These calculated values have been blurred a little, so none is exact

| crystal | space group | case | theory | pairing energy (energy released on pairing) for Cd(Ga)⁻ + F(N)²⁺ ⇌ (Cd(Ga)-F(N))⁺ [eV] |
|---|---|---|---|---|
| wurtzite gallium nitride | No. 186 | (Cd(Ga) + F(N)) complex | approximate HSE06 | 1.76 |